# Learned estimates of DFT results for known or invented materials (not first-principles results)

Pu₂Rb₂S₃NO₁₆ (space group P2/c, no. 13), 300 K by ML-r²SCAN+U => κ_L (isotopically pure) 0.76 W/m-K
Ba2LaOsO6 (space group P21/m), at 300 K by ML-r2SCAN => κ_L (isotopically pure) 1.64 W/m-K